LaAlSb in I41md by ML-r²SCAN+rVV10 → elastic shear modulus 29.8 GPa
MgNb2Rh3Sb3 in Cc by ML-r2SCAN → incompressibility 149 GPa
Rb3InP2 in Ibam by ML-r²SCAN and r²SCAN+rVV10 → optical dielectric constant 5.83
SrPd on a SiO2 substrate by ML-r2SCAN (remark: a learned potential made the glass; this method failed a lab check) → effective work function 2.91 eV
Ba3Ga10GeO20 in C2/m, (100) surface, from the bulk band edges by ML-r2SCAN → ionization potential 5.83 eV
IrTe2/GaN(0001) by ML-r²SCAN with HSE06 band edges (remark: this method failed a lab check) → n-type Schottky barrier height 0.50 eV
Sr0.5Pb0.5Sn0.75Ti0.25O3/SrSnO3 on Sr0.5Pb0.5Sn0.75Ti0.25O3(001) by an ML model of a dielectric-dependent hybrid + SOC (remark: this method failed a lab check) → VBO (Sr0.5Pb0.5Sn0.75Ti0.25O3 − SrSnO3) 1.26 eV
monolayer WSi2N4 on VSe2 by ML-r²SCAN+rVV10 with HSE06 band edges (remark: this method failed a lab check) → n-type Schottky barrier height 2.17 eV